* Cu6CrO8Cl(331) surface (Fm-3m): ML-r2SCAN+U surface energy 0.97 J/m²
* SrBe5P4(101) surface (I-42m): ML-r2SCAN surface energy 0.62 J/m²
* CuBeY2Ga2O8(10-1) surface (P2_1): ML-r2SCAN surface energy 1.36 J/m²
* ZrSn2Pt6(311) surface (Fd-3m): ML-r2SCAN surface energy 1.33 J/m²
* C6H14O2S2(-111) surface (P-1): ML-r2SCAN surface energy 0.08 J/m²
* ScHfN2(101) surface (I4_1/amd): ML-PBEsol surface energy 2.31 J/m²
* TlPb2O2I(10-1) surface (P2_1/m): ML-r2SCAN+rVV10 surface energy 0.25 J/m²
* La4Sb3S (R-3m), (0001) surface: ML-r2SCAN surface energy 1.00 J/m²
* BaCaBe2O4(10-13) surface (P-62c): ML-r2SCAN surface energy 1.03 J/m²
* Ho2Mg4Al3Pb (P4/mbm), (211) surface: ML-r2SCAN surface energy 0.93 J/m²
* Sr2Cd2P2O(112) surface (I4/mmm): ML-r2SCAN surface energy 0.74 J/m²
* MgSn4 (I4/mmm), (001) surface: ML-r2SCAN surface energy 0.40 J/m²